1. Pd alloyed with In (T = 850 K): ML-r2SCAN ΔG_seg at grain boundaries -0.09 eV